Output of a DFT surrogate for known or invented materials (not simulated directly)

Calculations on P4/mmm NbRu(101) on P2/c ZnWO4(110) with ML-r²SCAN+rVV10 with HSE06 band edges (remark: this method failed a lab check) yield an n-type Schottky barrier of 0.48 eV.
Calculations on RuIr3 (R-3m) with ML-DFT (LDA) yield a formation energy per atom of -0.03 eV/atom.
Calculations on NdScGa2 (P-3m1) with ML-DFT (r2SCAN) yield a plasma energy of 2.90 eV.
Calculations on Mg4Cr3Ga (Pmm2) with ML-DFT (r2SCAN) yield a bulk modulus B_0 of 56 GPa.
Calculations on Mg3Ge3V2O12 (I212121) with ML-DFT (r2SCAN) yield a shear elastic modulus of 83 GPa.
Calculations on NaFeCu7SbO10 (P1) with ML-r²SCAN+U yield a bulk modulus B_0 of 124 GPa.
Calculations on the (2-1-11) facet of Sr5Mg2P12 (P31m) (from the bulk band edges) with ML-DFT (r2SCAN) yield a VBM depth below vacuum of 4.17 eV.
Calculations on amorphous Al59Si27Y14 oxide with an ML model of a learned potential yield a density of 3.08 g/cm^3.
With ML-HSE06 with spin–orbit coupling, we obtain for the Al0.6875Ga0.3125Sb–Al0.6875Ga0.3125As0.375Sb0.625 heterointerface, pseudomorphic on InP(001) (remark: this method failed a lab check) a barrier height for holes going from the first layer to the second layer of 0.35 eV.
With ML-HSE06 with spin–orbit coupling, we obtain for the Al0.25Ga0.75As0.375Sb0.625–In0.25Ga0.75As heterointerface, pseudomorphic on InP(001) (remark: this method failed a lab check) a barrier height for electrons going from the first layer to the second layer of -0.70 eV.
With ML-r²SCAN+rVV10 with HSE06 band edges, we obtain for Ga3PO7 (11-20) [R3m] covered by Pt (100) [Fm-3m] (remark: this method failed a lab check) an n-type Schottky barrier of 2.40 eV.
Calculations on R-3m PtCoO2(01-12) on Pa-3 FeS2(100) with ML-r²SCAN+rVV10 (remark: this method failed a lab check) yield an ideal work of separation of 1.43 J m-2.